formula  theory  ΔG_seg (bulk → GB) [eV]
Sn in Cu at 700 K  ML-r2SCAN  -0.61
S-doped Ta at 900 K  ML-r2SCAN  -2.29
H-doped Mo at 500 K  ML-r2SCAN  -0.89
Al-doped Rh at 400 K  ML-r2SCAN  -0.20
Os-doped Au at 500 K  ML-r2SCAN  -0.10
Pt-doped Co at 850 K  ML-r2SCAN  -0.30
Li in Cu at 900 K  ML-r2SCAN  -0.23
Zr in Mo at 650 K  ML-r2SCAN  -0.61
S in Ti at 550 K  ML-r2SCAN  -0.50
Sc-doped Ru at 450 K  ML-r2SCAN  -0.60
Pt-doped Co at 800 K  ML-r2SCAN  -0.30
Be-doped Pd at 450 K  ML-r2SCAN  -0.54
Ta-doped Ni at 550 K  ML-r2SCAN  -0.51
O-doped Ni at 500 K  ML-r2SCAN  -1.32
Br in Cu at 850 K  ML-r2SCAN  -1.10
Cd-doped Mo at 600 K  ML-r2SCAN  -1.01
Br-doped hcp-Co at 400 K  ML-r2SCAN  -1.16
Ge-doped Cu at 800 K  ML-r2SCAN  -0.38
O-doped Pt at 750 K  ML-r2SCAN  -0.48
Zr-doped Mo at 550 K  ML-r2SCAN  -0.63
O-doped Ta at 700 K  ML-r2SCAN  -1.35
Ir-doped Ru at 550 K  ML-r2SCAN  -0.16
W in Al at 900 K  ML-r2SCAN  -0.34
La-doped Pt at 800 K  ML-r2SCAN  -1.36